Estimated by a model fitted to DFT

film of hexagonal Be(10-10) on orthorhombic K<sub>2</sub>PtS<sub>2</sub>(001) | surrogate r2SCAN+rVV10 (remark: this method failed a lab check: work of separation) | work of separation: 0.41 J/m²
film of hexagonal WSe<sub>2</sub>(0001) on trigonal Pd<sub>3</sub>P<sub>2</sub>S<sub>8</sub>(0001) | surrogate r2SCAN+rVV10 | work of separation: 0.16 J/m²
film of tetragonal Nb<sub>5</sub>Ge<sub>3</sub>(101) on fcc Cu(111) | surrogate r2SCAN+rVV10 | work of separation: 3.05 J/m²
film of tetragonal Sn(101) on tetragonal Ca<sub>4</sub>Sb<sub>2</sub>O(001) | surrogate r2SCAN+rVV10 (remark: this method failed a lab check: work of separation) | work of separation: 0.82 J/m²
film of cubic Ti<sub>2</sub>C(111) on 1T'-MoTe<sub>2</sub>(001) | surrogate r2SCAN+rVV10 | work of separation: 2.45 J/m²
film of cubic InP(100) on tetragonal CdSnAs<sub>2</sub>(100) | surrogate r2SCAN+rVV10 | work of separation: 1.37 J/m²
film of β-Ta<sub>2</sub>N(10-10) on orthorhombic Cu<sub>2</sub>GeTe<sub>3</sub>(010) | surrogate r2SCAN+rVV10 | work of separation: 2.25 J/m²
film of Heusler Co<sub>2</sub>MnGe(100) on pyrite-type PdAs<sub>2</sub>(100) | surrogate r2SCAN+rVV10 | work of separation: 3.01 J/m²